Surrogate-model predictions

We ran ML-HSE06 on a complex of substitutional B on the Ga sublattice and Cl replacing a N atom in wurtzite GaN (P63mc) (remark: shallow levels aren't counted) and found that its +2/0 transition level relative to the CBM (downward) is 0.26 eV.